{"formula": "Sn5HfCd3Sr3O18", "sg": "P21/m", "xc": "ML-hybrid DFT (HSE06)", "E_f [eV atom⁻¹]": -2.0}
{"formula": "cubic ZnS(110) contacted by RuB2(110)", "xc": "ML-r2SCAN+rVV10 with HSE06 band edges", "remark": "this method failed a lab check", "Schottky barrier height for electrons [eV]": 1.1}
{"formula": "K5CuAs2", "sg": "P23", "xc": "ML-r2SCAN+rVV10", "E_f [eV atom⁻¹]": -0.4}
{"formula": "Mn3In3P3Pt2F15", "sg": "R-3m", "xc": "ML-r2SCAN+rVV10", "E_f [eV atom⁻¹]": -2.3}